Task: estimate the ML-r²SCAN+U and PBEsol+U result for MgCo(CO3)2 (R-3).
Answer: static dielectric constant ε_0 7.4

Task: estimate the ML-r2SCAN result for Mg3WN4 (Pmn21).
Answer: static dielectric constant ε_0 8.8

Q: What does ML-r²SCAN and HSE06 give for La3MnGaS7 (P63)?
A: The static dielectric constant ε_0 is 17.5.

Task: estimate the ML-r²SCAN and r²SCAN+rVV10 result for W3MoSe4O4 (P-6m2).
Answer: static dielectric constant ε_0 12.5

Task: estimate the ML-r2SCAN result for KNaGe2Bi2Te8 (P1).
Answer: static dielectric constant ε_0 26.5

Task: estimate the ML-r²SCAN+U, with HSE06's ε∞ result for Cs2Fe2TiMo6O24 (P-1).
Answer: static dielectric constant ε_0 10.2

Q: What does ML-r2SCAN give for GdAl22O34 (P-1)?
A: The static dielectric constant ε_0 is 11.0.

Task: estimate the ML-r²SCAN+U and HSE06 result for Mn2Si3O8 (C2).
Answer: static dielectric constant ε_0 7.8